Surrogate-model predictions

surrogate HSE06 hybrid DFT predicts that Al on La's site next to Sc on La's site in hexagonal La2O3 [P-3m1] has a binding energy (positive = bound) for (Al$_{La}$-Sc$_{La}$)$^{-}$ from Al$_{La}^{-}$ + Sc$_{La}^{0}$ of 0.05 eV.
estimated HSE06 hybrid DFT predicts that the sulfur-sulfur pair (SSi–SC) in 3C-silicon carbide has a binding energy (positive = bound) for neutral defects of 1.58 eV.